Machine-learning estimates, not calculations

With surrogate r2SCAN, we obtain for interstitial Ru atoms, q = 0 in polar orthorhombic HfO2 a migration barrier of 1.95 eV.
Calculations on Hf occupying one Al site paired with Ca occupying one Al site at nearest-neighbour distance in sapphire (Al2O3) with ML-estimated HSE06 yield a pair binding energy at total charge +1 of 0.4 eV.
Calculations on the As_Ga-Zr_Ga complex in beta-Ga2O3 (space group C2/m) with surrogate HSE06 yield a binding energy when E_F lies at mid-gap of -0.6 eV.
Calculations on the Ni interstitial next to substitutional N on the Ge site in alpha-Ge with surrogate HSE06 yield a binding energy when E_F lies at mid-gap of 0.78 eV.
Calculations on interstitial Fe paired with the Si-on-C substitution at nearest-neighbour distance in diamond with ML-HSE06 (remark: shallow levels aren't counted) yield a transition level above valence band (+2/+1) of 0.88 eV.
Calculations on Fe migration by the interstitial mechanism in AlN (space group P63mc) (wurtzite, charge +1) with surrogate r2SCAN yield a diffusion barrier of 1.3 eV.
With ML-predicted HSE06, we obtain for Co on Si's site next to interstitial Li in 4H-SiC an association energy for Co_Si(+1) + Li_i(+1) → Co_Si–Li_i(+2) of 0.01 eV.
With ML-HSE06, we obtain for B on the Si site next to Na in place of one Si atom in β-Si3N4 a binding energy (positive if they attract) (Fermi level at the valence band's top) of 1.43 eV.
Calculations on the nearest-neighbour configuration of the Y_Ga substitutional defect and the V_N defect in hexagonal GaN with surrogate HSE06 yield a binding energy, neutral complex from neutral partners of 0.85 eV.
Calculations on vanadium migration by the interstitial mechanism in AlAs (space group F-43m) (zinc-blende, charge 0) with surrogate DFT-HSE06 yield a migration barrier of 1.51 eV.
Calculations on the C_O-Ca_Si complex in α-quartz SiO2 (space group P3221) with estimated HSE06 yield a pair binding energy for a Fermi level at the conduction band's bottom of -2.77 eV.
Calculations on interstitially diffusing C [-1] in GaAs (space group F-43m) (zinc-blende) with ML-estimated HSE06 yield an activation energy for migration of 0.94 eV.
With ML-estimated HSE06, we obtain for Ag at an In site next to F at an O site in bixbyite In2O3 (space group Ia-3) (remark: shallow levels aren't counted) a thermodynamic charge transition level (+1/0) from the valence band of 0.75 eV.
With ML-predicted HSE06, we obtain for a nearest-neighbor pair of a vacancy on the La site and a S_O substitution in hexagonal La2O3 (space group P-3m1) a reaction energy gain for S_O(+2) + v_La(-1) → S_O–v_La(+1) of 4.57 eV.
Calculations on W in place of one Zr atom beside Ta at a Zr site in monoclinic ZrO2 (space group P21/c) with ML-predicted HSE06 (remark: shallow levels aren't counted) yield a charge transition level (0/-1) below the conduction band minimum of 0.44 eV.
Calculations on a complex of a Ga_Zr substitution and an In atom occupying a Zr site in zircon (ZrSiO4) with estimated HSE06 yield a binding energy of the +1 complex of 0.52 eV.
With ML-estimated r2SCAN, we obtain for Pd on the C site paired with a C vacancy in TaC (space group Fm-3m) (rock-salt) a long-range migration barrier of 4.06 eV.
Calculations on Te occupying one Si site in the first coordination shell of interstitial Fe in diamond cubic Si (space group Fd-3m) with estimated HSE06 yield a binding energy associated with Te_Si(0) + Fe_i(0) → Te_Si–Fe_i(0) of 0.43 eV.
Calculations on Sr at an Al site next to an extra, interstitial K atom in rhombohedral LaAlO3 with ML-HSE06 yield an equilibrium binding energy at mid-gap of 0.32 eV.
With ML-predicted HSE06, we obtain for a single La atom replacing W with Si on the W sublattice as its nearest neighbour in 2H-WSe2 (remark: shallow levels aren't counted) a ε(+1/0) referenced to the valence band edge of 0.14 eV.
With ML-estimated HSE, we obtain for Cd substituting for Ti neighboring vanadium at an interstitial site in tetragonal strontium titanate (remark: shallow levels aren't counted) an ε(0/-1) − Ev of 2.79 eV.
With estimated HSE06, we obtain for F on Se's site next to Zr on Zn's site in zinc-blende ZnSe (space group F-43m) a pair binding energy for a Fermi level at the valence band's top of -0.47 eV.
With ML-predicted HSE06, we obtain for substitutional Ge on the Hf site directly beside substitutional Zn on the Zr site in HfZrO4 (space group Pc) (an ordered alloy) (remark: shallow levels aren't counted) a transition level for -1/-2 relative to the VBM of 1.29 eV.
Calculations on Fe in place of one Sn atom paired with an O interstitial in rutile SnO2 with ML-predicted HSE06 yield a binding energy of the pair in charge state 0 of 0.62 eV.